Learned estimates of DFT results for possibly hypothetical materials (not calculations):

At the ML-r2SCAN+rVV10 level, glassy (SiO2)0.634(La2O3)0.242(TiO2)0.124 (remark: a learned potential made the glass) shows a mass density of 4.3 g cm⁻³. At the ML-r2SCAN+rVV10 level, glassy (ZrO2)0.55(SiO2)0.29(TiO2)0.16 (remark: a learned potential made the glass) shows a mass density of 4.3 g cm⁻³. According to ML-r2SCAN+rVV10, glassy (SnO2)0.765(Al2O3)0.16(In2O3)0.074 (remark: a learned potential made the glass) has a mass density of 6.0 g cm⁻³. According to ML-r2SCAN+rVV10, amorphous Sb9Si13Se78 (remark: a learned potential made the glass) has a mass density of 4.1 g cm⁻³.